These calculated values have been blurred a little, so none is exact.

This section concerns vacancy-assisted diffusion of substitutional gallium on germanium sites in rutile GeO2 (P4_2/mnm, charge state -5) (remark: The guest and the vacancy have formal charges of one sign, so they may repel, and be kept together only by the definition), whose Em along [1 -1 0] in approximate HSE06 is 2.47 eV.
In the approximate HSE06 description of the hafnium–hydrogen complex (Hf_{La}–H_{i}) in hexagonal La2O3 (P-3m1) (remark: a level of Hf_La–H_i(-2) may be missing), the binding energy for (Hf_{La}–H_{i})′′ from Hf_{La}′ + H_{i}′ (> 0 is attractive) is 0.17 eV.
The value we adopt for the approximate r²SCAN E(solute at interface) − E(solute in bulk GaAs) of oxygen substituted for arsenic at the interface of In0.25Ga0.75As grown on GaAs(001) (impurity sheet density 0.78×10¹⁴ cm⁻²) is about -0.4 eV.
The approximate r²SCAN with HSE06 band edges prediction for the electron barrier height of LaPt5 deposited on 4H-SiC (000-1) (remark: this method failed its lab check) is 0.95 eV.
The approximate HSE06 energy at the top of the highest solute-atom jump for Sc migration by the vacancy mechanism in YOF (R-3m, rhombohedral, on Y's site, paired with a vacancy of Y, charge -3) is about 2.42 eV.
The predicted energy barrier for three-dimensional migration for diffusion of interstitial antimony in 3C-SiC (F-43m, charge state +3) (remark: r2SCAN's barrier changed by -0.59 eV from the smaller supercell to the larger, so it may not be converged in the cell's size; In r2SCAN a form with the displaced host atom further from the guest, or the host further rearranged, lies up to 0.5 eV below the lowest compact form), using approximate HSE06, is about 3.5 eV.
As for the indium–sulfur complex (InGa–SO) in beta-Ga2O3 (C2/m), the metastable (3+/2+) CTL above the VBM with approximate HSE06 comes out at about 0.3 eV.
Result for vacancy-assisted diffusion of substitutional tin on aluminum sites in fcc Al (Fm-3m), approximate r²SCAN level, energy at the top of the highest solute-atom jump: 0.4 eV.
The value we adopt for the approximate HSE06 binding energy for neutral defects (> 0 is attractive) of F on O's site next to N on O's site in HfZrO4 (Pc, an ordered alloy) is about 3.6 eV.
Using approximate r²SCAN, we find that the diffusion barrier in the (0 1 0) plane (upper limit) for diffusion of interstitial indium in ordered ferroelectric Hf0.5Zr0.5O2 (Pc, charge state +3) (remark: r2SCAN's barrier changed by +0.40 eV from the smaller supercell to the larger, so it may not be converged in the cell's size) is about 2.16 eV.
